Crystal & Space group & Method & Largest atomic magnetic moment [μ_B] \\
\hline
AlGd$_3$O$_6$ & Cmc2$_1$ & ML-r2SCAN+rVV10 & 7 \\
Ir$_2$O$_6$Sr & P$\bar{3}$1m & ML-HSE06 & 0.7 \\
Co$_2$P$_3$Sn & Fd$\bar{3}$m & ML-r2SCAN+rVV10 & 0.4 \\
Cl$_6$PbRe & R$\bar{3}$ & ML-r2SCAN+rVV10 & 1.8 \\